At the ML-r2SCAN+rVV10 with HSE06 band edges level, I41/amd CaCrO4(100) on Fm-3m ZrO2(110) shows a valence band offset E_v(CaCrO4) − E_v(ZrO2) of -1.3 eV.
At the ML-r2SCAN+rVV10 with HSE06 band edges level, CaF2(110) [Fm-3m] on top of GdGaO3(100) [Pnma] (remark: 4f levels left out) shows a valence band offset E_v(CaF2) − E_v(GdGaO3) of -2.2 eV.